About these data: all values are estimated by a machine-learned model of the named method and are neither calculated nor measured. Some random noise has been added.

In the case of a vacancy–manganese defect pair (V_Sn–Mn_Sn) in α-tin monoxide, the binding energy (positive if they attract) (between neutral defects) from ML-estimated HSE06 is 0.87 eV.
The short answer is that the ML-estimated HSE06 binding energy of the complex (isolated defects minus complex) for neutral pair from neutral constituents for the (Znᵢ–Sb_{O}) defect complex in alpha-quartz silicon(IV) oxide (P3₂21, #154) is 4.1 eV.
With ML-estimated HSE06, the binding energy of the complex for neutral defects (positive if bound) for substitutional Cr on the Zn site neighboring the O vacancy in wurtzite zinc(II) oxide (P63mc, no. 186) is 0.3 eV.
Note on the vacancy-As pair ($\mathrm{V_{O}}$–$\mathrm{As_{Al}}$) in alpha-Al$_2$O$_3$ (R$\bar{3}$c): binding energy (positive if they attract) (between neutral defects) with ML-estimated HSE06 is 2.67 eV.
Entry for Se-site S complexed with Se-site P in 2H-tungsten diselenide: ML-estimated HSE06 binding energy (neutral pair from neutral constituents, positive means attraction) = 0.14 eV.
ML-estimated HSE06 puts the pair binding energy (neutral charge states, negative if unbound) for a defect pair in single-layer MoSe2 with the nitrogen adatom next to an extra oxygen atom on the monolayer at 1.79 eV.
For the binding energy (neutral pair relative to its separate neutral parts, positive if bound) of the chlorine-on-S substitution paired with the scandium-on-Mo substitution at nearest-neighbour distance in single-layer MoS2, ML-estimated HSE06 yields 2.44 eV.
Using ML-estimated HSE06, we find that the binding energy E_b (neutral defects, isolated defects minus complex) for Ge on Zn's site next to Hf on In's site in InGaZnO4 (P2/m, an ordered alloy) is about -0.12 eV.
With the ML-estimated HSE06 functional, the binding energy (positive = bound) for neutral pair from neutral constituents for Ag on In's site next to interstitial Co in bixbyite In2O3 (Ia-3) works out to 2.99 eV.
This section concerns C in an interstitial position next to an O vacancy in rutile (TiO2), whose pairing energy for neutral pair from neutral constituents (positive if bound) in ML-estimated HSE06 is 1.1 eV.
